Surrogate-model predictions

TaSi2(10-10)/CuAl(001)
functional: ML-predicted r²SCAN+rVV10
work of separation per unit area: 3.29 J m-2

TlInSe2(100)/BaWO4(101)
functional: ML-predicted r²SCAN+rVV10
work of separation per unit area: 0.21 J m-2

NiAl(110)/monoclinic Ga2O3(100)
functional: ML-predicted r²SCAN+rVV10
remark: this method failed a lab check: work of separation
work of separation per unit area: 1.06 J m-2

HfSiO4(100)/tetragonal GeO2(100)
functional: ML-predicted r²SCAN+rVV10
work of separation per unit area: 0.33 J m-2